formula; space group; case; theory; remark; E(0/−1) - E_VBM [eV]
orthorhombic ordered In0.5Al0.5N; Pmc2_1; Mg substitutional on In; ML-DD-RSH-CAM; further charges may be stable; 0.70